Estimates for ideal, clean interfaces

{"compound": "C2/m CuAl(001) on I4/mcm Hf2Si(001)", "method": "ML-estimated r²SCAN+rVV10", "work of separation (WoS) [J/m2]": 3.77}
{"compound": "fcc Co(110) on cubic LaPb3(110)", "method": "ML-estimated r²SCAN+rVV10", "work of separation (WoS) [J/m2]": 2.57}
{"compound": "orthorhombic Y3TaO7(010) on tetragonal HfO2(001)", "method": "ML-estimated r²SCAN+rVV10", "work of separation (WoS) [J/m2]": 2.04}
{"compound": "rhombohedral RbHoS2(11-20) on tetragonal Dy2O2Te(101)", "method": "ML-estimated r²SCAN+rVV10", "work of separation (WoS) [J/m2]": 0.85}
{"compound": "cubic Fe(111) on rhombohedral NaHoS2(0001)", "method": "ML-estimated r²SCAN+rVV10", "remark": "this method failed a lab check: work of separation", "work of separation (WoS) [J/m2]": 1.17}
{"compound": "hexagonal AuSn(10-11) on cubic LuMg(111)", "method": "ML-estimated r²SCAN+rVV10", "work of separation (WoS) [J/m2]": 3.23}
{"compound": "rhombohedral NiTiO3(0001) on cubic C(100)", "method": "ML-estimated r²SCAN+rVV10", "work of separation (WoS) [J/m2]": 2.29}
{"compound": "orthorhombic PtF4(110) on cubic CaF2(111)", "method": "ML-estimated r²SCAN+rVV10", "work of separation (WoS) [J/m2]": 0.78}